CuNiZn4(0 0 1) surface (space group Pmma, orthorhombic) | ML-DFT-r2SCAN | r²SCAN ΔE_ads(O) 0.10 eV
BCoO3(0001) surface (space group R-3, rhombohedral), from the bulk band edges | ML-DFT-HSE06 | VBM depth below vacuum 8.41 eV
CaAc5O8 (space group F-43m, cubic) | ML-DFT-r2SCAN | bulk modulus K 99 GPa
Fm-3m LiCl(100) on I4/mmm Rb2HgO2(001) | ML-r2SCAN+rVV10 (remark: this method failed a lab check) | ideal work of separation 0.16 J m-2
HfZrB6N6 (space group Cm, monoclinic) | ML-DFT-r2SCAN | electrical resistivity at 300 K 23.1 μΩ cm
ScW(PO4)3 (space group R-3) | ML-r2SCAN+rVV10 (remark: without LO-TO splitting) | highest-frequency Γ mode without LO–TO splitting 1274 cm⁻¹
SrLa2MnSe6 (space group Pnma) | ML-r2SCAN+U | E_f -1.84 eV atom⁻¹
bismuth phosphate (space group P21/c, monoclinic) | ML-r2SCAN, quasi-harmonic to first order | direction-averaged linear expansion coefficient αL(300 K) computed with the r2SCAN functional 12.0 10⁻⁶/K
GaInP2(11-20) surface (space group R3m, rhombohedral), from the bulk band edges | ML-DFT-HSE06 | VBM depth below vacuum 5.45 eV
C24H27N3O8SZn (space group P1, triclinic) | ML-r2SCAN+rVV10 | E_f -0.32 eV atom⁻¹
Tb20Se8Br9Cl3O40 (space group Pmn21, orthorhombic), interstitial Br diffusion, ion charge: -1, path: the easiest | ML-r2SCAN on a learned potential's paths | barrier height for migration 0.73 eV
amorphous Si55Sr25Sc20 oxynitride with 21% N | ML-DFT-HSE06 (remark: a learned potential made the glass) | estimated bandgap with tail states 4.44 eV
interface of K0.5Ag0.5NbO3 with LaScO3, (001) orientation, at the in-plane lattice constant of Sr0.5Pb0.5TiO3 | an ML model of a dielectric-dependent hybrid with spin–orbit coupling (remark: this method failed a lab check) | conduction band lineup (LaScO3 measured from K0.5Ag0.5NbO3) 3.26 eV
LaScO3 (space group Pnma), N on O's site, in the growth that favours it most | ML-r2SCAN with HSE06 band edges (remark: further charges may be stable) | energy of defect formation with the Fermi level at the gap centre 1.22 eV
Fm-3m BaO(100) on Pbam Ru5Si3(010) | ML-r2SCAN+rVV10 (remark: this method failed a lab check) | ideal work of separation 1.52 J m-2
BaFeAsO (space group P4/nmm), (111) surface | ML-DFT-r2SCAN | electron work function 3.20 eV
GaFeCl6 (space group I4/mmm) | ML-r2SCAN+D4 | E_f -1.16 eV atom⁻¹
Y7ZnSi2Pt7Rh2 (space group Amm2, orthorhombic) | ML-DFT-r2SCAN | bare plasma frequency ωpl 3.08 eV
BSn2Bi(0 1 1) surface (space group Pmmn, orthorhombic) | ML-r2SCAN+rVV10 | specific surface energy 0.59 J m-2
LaTeS (space group P4/nmm, tetragonal) | ML-DFT-r2SCAN | G 31.0 GPa
non-crystalline La2O3-Al2O3-SiO2 (30.5 mol% SiO2 and 23.7 mol% Al2O3, balance La2O3) | ML-DFT-r2SCAN (remark: a learned potential made the glass) | estimated bandgap with tail states 4.26 eV
Ca12OsV7O32(1 0 1) surface (space group P1, triclinic) | ML-DFT-r2SCAN | VBM depth below vacuum 4.62 eV
CsSb2I7(1 1 3) surface (space group Fmm2, orthorhombic) | ML-DFT-r2SCAN | VBM depth below vacuum 6.10 eV
MnPdGe (space group I41/amd, tetragonal) | ML-DFT-r2SCAN | bare plasma frequency ωpl 4.63 eV
Al2CaHfB8 (space group P6/mmm), (21-30) surface | ML-DFT-PBEsol | specific surface energy 2.25 J m-2
Hf7Mg8Ga7Ru14 (space group Cm) | ML-DFT-r2SCAN | E_f -0.45 eV atom⁻¹
Ag3Te3AsP2O18 (space group P-31c) | ML-DFT-HSE06 | clamped-ion dielectric permittivity ε(∞) 3.42
Ca4V12Zn2HgO37 (space group Cm), (13-1) surface | ML-DFT-r2SCAN | VBM depth below vacuum 7.59 eV
amorphous La47Hf34Sc19 oxide | ML-r2SCAN with HSE06's shift (remark: a learned potential made the glass; this method failed a lab check) | estimated Tauc optical gap 5.37 eV
Pmc21 ScAlN2(110) [wurtzite (10-10)] on Fd-3m ZnAl2S4(110) | ML-r2SCAN+rVV10 (remark: this method failed a lab check) | ideal work of separation 1.04 J m-2
Be2GeO4 (space group Pnnm, orthorhombic) | ML-DFT-r2SCAN | r2SCAN-BTE orientationally averaged lattice thermal conductivity at room temperature in the isotopically pure limit 23.1 W/(m·K)
In31IrTe16S32 (space group Cm, monoclinic) | ML-DFT-HSE06 | estimated band gap Eg 1.73 eV